# Machine-learning estimates for materials that may not exist (not calculations)

VLa2Cr (space group I4/mmm)
functional: ML-DFT (r2SCAN)
predicted VBM–CBM gap: 0.0 eV

Cu<sub>3</sub>S<sub>3</sub>Sb (space group P2<sub>1</sub>3)
functional: ML-hybrid DFT (HSE06)
electronic contribution to the dielectric constant: 8

AgIrTe<sub>4</sub> (102) (space group Pmmm)
functional: ML-DFT (r2SCAN)
surface energy γ: 0.4 J/m²

CuFe<sub>2</sub>S<sub>2</sub>Se<sub>2</sub>Tl (space group Ccc2)
functional: ML-DFT (r2SCAN)
K<sub>0</sub>: 27 GPa

C<sub>2</sub>SiTi<sub>3</sub> (space group P6<sub>3</sub>/mmc)
functional: ML-DFT (r2SCAN)
average linear thermal expansion coefficient at 300 K: 7 ppm/°C

B<sub>3</sub>Cd<sub>3</sub>FeO<sub>12</sub>Sc<sub>2</sub> (space group P-1), at 300 kelvin
functional: ML-DFT (r2SCAN)
isotopically pure κ<sub>ph</sub>: 5 W/(m K)

P41212 SiO2(101) on Pnma BaCu2Se2(001)
functional: ML-r2SCAN+rVV10 with HSE06 band edges
E<sub>v</sub>(SiO<sub>2</sub>) - E<sub>v</sub>(BaCu<sub>2</sub>Se<sub>2</sub>): -4.0 eV

NiSeTe<sub>9</sub>Ti<sub>3</sub>Y<sub>4</sub> (space group P2/m)
functional: ML-r2SCAN+rVV10
formation enthalpy: -1.3 eV atom⁻¹

SnSb<sub>2</sub>O<sub>4</sub> homobilayer
functional: ML-r2SCAN+rVV10
remark: this method failed a lab check
work of adhesion: 0.39 J/m²

a-Si–Al–O–N (32.6 at.% Si, 3.2 at.% Al, 52.6 at.% O and 11.6 at.% N)
functional: ML-r2SCAN with HSE06's shift
remark: a learned potential made the glass; this method failed a lab check
predicted band gap energy by the Tauc method: 6.0 eV

B<sub>2</sub>BaGa<sub>2</sub>O<sub>7</sub> (space group R32), vacancy-mediated boron self-diffusion, ion charge: 3, path: the easiest
functional: ML-HSE06 on a learned potential's paths
migration energy: 1.7 eV

R-3m Sr2NBr(10-14) on Fm-3m ThO2(110)
functional: ML-r2SCAN+rVV10
remark: this method failed a lab check
interfacial work of separation: 1.1 J/m²